Surrogate-model predictions

crystal	symmetry	case	functional	remark	result
β-Ga2O3	C2/m	sodium–beryllium complex (Na_Ga–Be_i)	ML-predicted DFT-HSE06	-	binding energy (positive if they attract) (Na_Ga(-1) + Be_i(+2) → Na_Ga–Be_i(+1)) 1.74 eV
AlN	-	carbon–carbon complex (C_N–C_i)	estimated DFT-HSE06	-	binding energy (positive if they attract) (C_N(+1) + C_i(+2) → C_N–C_i(+3)) 3.83 eV
3C-SiC	F-43m	nickel–copper complex (Ni_C–Cu_i)	ML-DFT-HSE06	-	binding energy (positive if they attract) (Fermi level at the valence band's top) -0.3 eV
alpha-Al2O3	-	chlorine–hydrogen complex (Cl_i–H_i)	ML-DFT-HSE06	-	binding energy (positive if they attract) (Fermi level at the conduction band's bottom) 0.16 eV
monoclinic ZrO2	-	tungsten–hydrogen complex (W_Zr–H_i)	ML-estimated DFT-HSE06	-	binding energy (positive if they attract) (between neutral defects) 1.61 eV
rhombohedral LaAlO3	R-3c	lithium–nitrogen complex (LiLa–NO)	surrogate DFT-HSE06	-	binding energy (positive if they attract) (Li_La(+1) + N_O(+4) → Li_La–N_O(+5)) 2.38 eV
zircon (ZrSiO4)	-	rhenium–chromium complex (Re_Si–Cr_i)	ML-DFT-HSE06	shallow levels aren't counted	transition level above valence band (-1/-2) 5.87 eV
HfO2	Pca21	Lu migration by the interstitial mechanism, polar orthorhombic, charge +3	ML-predicted DFT-r2SCAN	-	migration barrier 2.47 eV
Si	-	fluorine–chromium complex (F_Si–Cr_i)	ML-estimated DFT-HSE06	-	binding energy (positive if they attract) (Fermi level at the conduction band's bottom) 2.03 eV
alpha-quartz SiO2	P3221	B on Si's site next to interstitial O	surrogate DFT-HSE06	shallow levels aren't counted	transition level below conduction band (0/-1) 4.53 eV
c-BN	-	selenium–hydrogen complex (Se_N–H_i)	ML-DFT-HSE06	shallow levels aren't counted	transition level above valence band (+2/0) 2.85 eV
GaN	-	iodine–tin complex (IN–SnGa)	surrogate DFT-HSE06	shallow levels aren't counted	transition level above valence band (+3/+1) 2.23 eV